largely disordered FeMg/HfO$_2$ stack, with 2 O/nm² at the interface; ML-r2SCAN (remark: a learned potential made the glass; this method failed a lab check); effective work function: 3.53 eV